crystal	space group	case	theory	remark	result
tetragonal RhNi$_4$(101)	I4/m, #87	-	an ML model of the study of adsorption in HSE06 (starting from r2SCAN's structures)	-	hybrid-DFT (HSE06) adsorption energy for *F -0.54 eV
La in hcp Co at 600 K	-	-	ML-r²SCAN	-	Gibbs energy of GB segregation -1.81 eV
orthorhombic CuTlSe$_4$	P2$_1$2$_1$2$_1$, #19	-	ML-r2SCAN+rVV10	-	predicted band gap 0.76 eV
Nb(110) on top of Zr-terminated ZrB$_2$(0001) (aluminium diboride structure)	-	-	ML-r2SCAN+rVV10	this method failed a lab check	ideal work of separation 4.26 J/m²
P63/mmc AuSn(10-11) on P42/mnm MgF2(101), fit 3	-	-	ML-r2SCAN+rVV10	this method failed a lab check	ideal work of separation 0.38 J/m²
monoclinic FeBe$_2$Sc$_2$Si$_2$O$_{10}$(011)	P2$_1$/c, #14	-	ML-r²SCAN	-	E$_{vac}$ − E$_{VBM}$ 4.22 eV
rhombohedral Ga$_3$Ni$_4$Fe(01$\bar{1}$8)	R$\bar{3}$m, #166	-	an ML model of the study of adsorption in HSE06 (starting from r2SCAN's structures)	-	hybrid-DFT (HSE06) adsorption energy for *F -0.50 eV
orthorhombic LaBO$_3$(101)/tetragonal CaMoO$_4$(001) stack	-	-	ML-r2SCAN+rVV10 with HSE06 band edges	-	valence band discontinuity ΔE$_v$ (positive if higher in LaBO$_3$) 0.85 eV
trigonal RuV$_3$Ta$_2$	P$\bar{3}$m1, #164	Ta interstitial migration, path: the easiest	ML-r2SCAN on a learned potential's paths	-	migration energy 0.45 eV
ZrTe7Se8O32	P1	-	ML-r2SCAN+rVV10	-	enthalpy of formation -1.08 eV atom⁻¹
cubic Ga$_3$Sr$_6$Ge$_4$C	Pm$\bar{3}$m, #221	-	ML-r²SCAN	-	enthalpy of formation -0.49 eV atom⁻¹
cubic NpVRa$_2$O$_6$	Fm$\bar{3}$m, #225	-	ML-r2SCAN+U	-	average electron effective mass 5.7 m0
hexagonal MoMg$_3$B$_8$(21$\bar{3}$1)	P6/mmm, #191	-	ML-r²SCAN	-	γ$_{surf}$ 2.26 J/m²
orthorhombic Pd$_3$Ca$_2$Sb$_4$	Fmmm, #69	-	ML-r²SCAN	-	predicted band gap 0.00 eV
monolayer GeS supported on As(0001)	-	-	ML-r2SCAN+rVV10	-	unrelaxed W$_{sep}$ 0.32 J/m²
orthorhombic Zn$_{12}$Ca$_3$AsI$_3$Cl$_{12}$	Cmm2, #35	-	ML-r2SCAN+rVV10	-	effective mass of a hole (m*$_h$) 0.88 m0
amorphous Ni$_{0.63}$W$_{0.31}$Mo$_{0.06}$	-	-	ML-r²SCAN	a learned potential made the glass; the modulus is about 15% above a fully relaxed glass's	Young's modulus of elasticity 172 GPa
LaInO3/Sr0.5Pb0.5HfO3 on SrTiO3(001)	-	-	an ML model of a dielectric-dependent hybrid with spin–orbit coupling	this method failed a lab check	valence band discontinuity ΔE$_v$ (positive if higher in LaInO$_3$) -0.50 eV
tetragonal HoRhLa$_2$P$_2$O$_2$	P$\bar{4}$m2, #115	-	ML-r²SCAN	-	compression modulus 93 GPa
orthorhombic Hf$_5$SrN$_7$(131)	Cmcm, #63	-	ML-RPBE	-	DFT-RPBE adsorption energy E$_{ads}$ of H -0.47 eV
In(101) on top of BaO(001) (rock salt structure)	-	-	ML-r2SCAN+rVV10 with HSE06 band edges	-	φ$_{Bn}$ 0.90 eV
Cr(110) on top of Y$_2$SiO$_5$(001) (X2 oxyorthosilicate structure)	-	-	ML-r2SCAN+rVV10 with HSE06 band edges	-	φ$_{Bn}$ 2.65 eV
Fe6GaN	R-3	(21-34) surface	ML-r²SCAN	-	γ$_{surf}$ 1.90 J/m²
Al$_{0.1875}$Ga$_{0.8125}$As$_{0.3125}$Sb$_{0.6875}$–Zn$_{0.6875}$Cd$_{0.3125}$S$_{0.625}$Se$_{0.375}$ heterointerface (substrate: GaAs(001))	-	-	ML-HSE06 with spin–orbit coupling	this method failed a lab check	conduction band discontinuity ΔE$_c$ (positive if higher in Zn$_{0.6875}$Cd$_{0.3125}$S$_{0.625}$Se$_{0.375}$) -0.37 eV